According to ML-r2SCAN+rVV10 with HSE06 band edges, a Si dopant on a Sb site in Sb₂S₃ in C2/m (remark: further charges may be stable) has a (1+/0) defect level above the top of the valence band of 1.00 eV.